interface between Rh (001) and MgF2 (110) (rutile structure) | ML-r2SCAN+rVV10 with HSE06 band edges | n-type Schottky barrier 3.33 eV